Machine-learning estimates for real and hypothetical materials.

1. ScB₇As₈ in No. 8: ML-r2SCAN meta-GGA formation energy from the elements -0.1 eV/atom
2. MgS/In0.875Ga0.125As0.625P0.375 on GaAs(001): ML-HSE06 with spin–orbit coupling (remark: this method failed a lab check) valence band offset ΔEv (positive if lower in In₀.₈₇₅Ga₀.₁₂₅As₀.₆₂₅P₀.₃₇₅) -2.5 eV
3. PdPtSi₂ in No. 194: ML-r2SCAN meta-GGA shear modulus G 59 GPa
4. Ti4CuC4 in I4/m: ML-r2SCAN, quasi-harmonic to first order direction-averaged linear expansion coefficient αL(300 K) computed with the r2SCAN functional 7 ppm/°C
5. Ni3GeSe2O2 in C2: ML-r2SCAN meta-GGA estimated energy band gap 0.0 eV
6. MgZnGe₂P₄ in No. 82: ML-r2SCAN meta-GGA directionally averaged lattice thermal conductivity κl at 300 K for a monoisotopic composition (Peierls–Boltzmann equation, r2SCAN) 24 W/mK
7. amorphous SiO2/HfO2 with an oxide layer of 50% Sm and 50% Mg: ML-r2SCAN meta-GGA (remark: a learned potential made the glass; this method failed a lab check; the HfO2 is largely crystalline) threshold voltage shift ΔVth -0.44 V
8. Co₂Si in contact with AlN(0001): ML-r2SCAN with HSE06 band edges (remark: this method failed a lab check) Schottky barrier height for electrons 2.5 eV